A fitted model's guesses for materials that may not exist (not simulated directly).

## Rb6CdCl8 in Fm-3m
ML-r²SCAN+rVV10 results
me*: 0.57 mₑ

## Sn2FeY6S14 in Cm, #8
ML-DFT (r2SCAN) results
me*: 6.6 mₑ

## RbGeVF7 in Cmcm
ML-r²SCAN+U results
me*: 0.69 mₑ

## Ga3SnTe4 in C2/m
ML-r²SCAN+rVV10 results
me*: 0.34 mₑ

## La3Mn2SiW2N7 in P-1, #2
ML-HSE06 with spin-orbit coupling where it matters, over all directions results
me*: 1.00 mₑ

## AlLaNa2S4 in I-42m, #121
ML-DFT (r2SCAN) results
me*: 0.88 mₑ

## CH8CuN2O5P2 in C2/c, #15
ML-r²SCAN+rVV10 results
me*: 28 mₑ

## V12Se29 in P4bm, #100
ML-r²SCAN+U results
me*: 5.5 mₑ

## IrGaHo2Se6 in Pnma, #62
ML-r²SCAN+rVV10 results
me*: 0.82 mₑ

## CdAcSbO in P4/nmm, #129
ML-DFT (r2SCAN) results
me*: 0.252 mₑ

## K3InBr6 in P21/c
ML-r²SCAN+rVV10 results
me*: 0.84 mₑ

## IrLiRbCl6 in P312, #149
ML-r²SCAN+rVV10 results
me*: 12.4 mₑ

## Bi2Ti2Pr3Sb3O19 in Cm, #8
ML-HSE06 with spin-orbit coupling where it matters, over all directions results
me*: 1.23 mₑ

## C18Li22N2O4 in P-1, #2
ML-r²SCAN+rVV10 results
me*: 1.61 mₑ

## Ba3GeTe4 in Pmmm, #47
ML-r²SCAN+rVV10 results
me*: 0.31 mₑ

## ZnLaAc6AsO10 in Pmm2, #25
ML-DFT (r2SCAN) results
me*: 0.50 mₑ

## La2ZnNiO6 in C2/m
ML-r²SCAN+U results
me*: 0.96 mₑ

## TaTiGdO6 in Pnc2, #30
ML-DFT (r2SCAN) results
me*: 4.8 mₑ

## Mg2Sm3La7Si3O23 in R32, #155
ML-r²SCAN+U results
me*: 3.1 mₑ

## C8H8AgN3O3 in P-1
ML-r²SCAN+rVV10 results
me*: 4.7 mₑ

## NH7ZnP2O8 in P21/c, #14
ML-DFT (r2SCAN) results
me*: 0.53 mₑ

## Cs2RbTiCl6 in C2/m
ML-r²SCAN+U+rVV10 results
me*: 8.1 mₑ

## PdK2Cl3F in Amm2, #38
ML-r²SCAN+rVV10 results
me*: 1.04 mₑ

## W4Mn3AlO12 in R-3, #148
ML-r²SCAN+U results
me*: 5.4 mₑ